As8 Bi4 O23 Pb4 [I-4m2]
functional: an ML model of a calculation of effective masses (r²SCAN on HSE06's structure, without spin-orbit coupling)
mean hole mass: 4 mₑ

Ba1 Be2 O3 [Cmcm]
functional: ML-DFT-r2SCAN
hole mass: 1.9 m_e

Cu3 O8 V2 [P2_1/c]
functional: ML-DFT-r2SCAN
hole mass: 7 m_e

S2O3(PO4)2 [Pnma]
functional: ML-DFT-r2SCAN
hole mass: 10 m_e

Cs1 La2 Li1 O4 [Cmcm]
functional: ML-DFT-r2SCAN
hole mass: 5 m_e

K3PO4·7H2O [P21]
functional: ML-DFT-r2SCAN
hole mass: 31 m_e

Al2 Mg1 Sn1 Te3 Zn1 [P2_1], carriers: holes
functional: ML-HSE06 with spin-orbit coupling where it matters, averaged at 300 K, over all directions
mean hole mass in HSE06: 0.5 mₑ

Cl6 Mo1 Ni1 [P-1]
functional: ML-r²SCAN+U+rVV10
hole mass: 5 m_e

Co1 Ga1 O9 S2 Tl1 [P2_1]
functional: ML-r²SCAN+U
hole mass: 12 m_e

Na2MoBr2F4 [I4/mmm]
functional: ML-r²SCAN+U+rVV10
hole mass: 5 m_e

Ir1 O8 Sr1 V2 [P-3]
functional: ML-DFT-r2SCAN
hole mass: 7 m_e

Ir1 Mn2 S6 [P-1]
functional: ML-r²SCAN+rVV10
hole mass: 1.4 m_e

Cs4Sb2O5 [Cm]
functional: ML-r²SCAN+rVV10
hole mass: 3.1 m_e

C16H20Mo6N6MgO22 [P-1]
functional: ML-r²SCAN+rVV10
hole mass: 12 m_e

Cs1 La5 O9 Pt1 [P2_1/c]
functional: ML-DFT-r2SCAN
hole mass: 6 m_e

Ca4 Mg1 O5 [C2/m]
functional: ML-r²SCAN, averaged at 300 K, over all directions
mean hole mass: 1.9 mₑ

Ce1 I6 Y1 [C2]
functional: ML-r²SCAN+rVV10
hole mass: 26 m_e

Mg3Sc2Te6 [Cm]
functional: ML-r²SCAN+rVV10
hole mass: 0.5 m_e

Br8 Co2 K1 Rb1 [P1]
functional: ML-r²SCAN+U+rVV10
hole mass: 7 m_e

Al3 Bi3 Cl20 Si1 [C2]
functional: ML-r²SCAN+rVV10
hole mass: 10 m_e

C14H12N2O3S [P-1]
functional: ML-r²SCAN+rVV10
hole mass: 9 m_e

C8H2Ag5N5O9 [P-1]
functional: ML-r²SCAN+rVV10
hole mass: 6 m_e

Ba4 Ce1 O6 [R-3c]
functional: ML-r²SCAN+rVV10
hole mass: 2.8 m_e

P6 Si2 Te2 W1 Zn2 [P2_13]
functional: ML-DFT-r2SCAN
hole mass: 1.0 m_e

Cl32 Cs3 Fe8 Ga4 K1 [C2]
functional: ML-r²SCAN+U+rVV10
hole mass: 42 m_e

As3 Ba5 Cu1 [P6_3/mcm]
functional: ML-HSE06 with spin-orbit coupling where it matters, averaged at 300 K, over all directions
mean hole mass in HSE06: 0.5 mₑ

Cs1 P2 Pr1 S7 [P-4m2]
functional: ML-r²SCAN+rVV10
hole mass: 1.9 m_e

Ge1 O6 Ru1 Ti1 [Pmn2_1]
functional: ML-DFT-r2SCAN
hole mass: 3.1 m_e

Zr2Al3Sb3O16 [I-4m2]
functional: ML-DFT-r2SCAN
hole mass: 2.9 m_e

Al1 O5 Sc1 Sr2 [Cmc2_1]
functional: ML-DFT-r2SCAN
hole mass: 4 m_e

Li3TaO4 (lithium orthotantalate) [C2/m]
functional: ML-DFT-r2SCAN
hole mass: 2.5 m_e

Ge1 O6 Sr2 Zr1 [Ima2]
functional: ML-DFT-r2SCAN
hole mass: 1.7 m_e